{"formula": "rhombohedral Ba2Zn3Si3Pd2", "sg": "R-3m, #166", "xc": "ML-r2SCAN meta-GGA", "Im ε_inter at ħω = 0.5 eV": 38.4}
{"formula": "FeWNiZn", "sg": "F-43m", "xc": "ML-r2SCAN meta-GGA", "Im ε_inter at ħω = 0.5 eV": 49}
{"formula": "tetragonal TiHg2Zn", "sg": "P4/mmm, #123", "xc": "ML-r2SCAN meta-GGA", "Im ε_inter at ħω = 0.5 eV": 49}
{"formula": "YbSe", "sg": "Fm-3m", "xc": "ML-r2SCAN meta-GGA", "Im ε_inter at ħω = 0.5 eV": 19.7}
{"formula": "CaYbFe6Co", "sg": "P4mm", "xc": "ML-r2SCAN meta-GGA", "Im ε_inter at ħω = 0.5 eV": 72}
{"formula": "FeIr2Zn3", "sg": "P-3m1", "xc": "ML-r2SCAN meta-GGA", "Im ε_inter at ħω = 0.5 eV": 51}
{"formula": "tetragonal Y2Pd3TiGe4", "sg": "P-4m2, #115", "xc": "ML-r2SCAN meta-GGA", "Im ε_inter at ħω = 0.5 eV": 42.1}
{"formula": "Ni2Pt4Cu3", "sg": "C2/m", "xc": "ML-r2SCAN meta-GGA", "Im ε_inter at ħω = 0.5 eV": 105}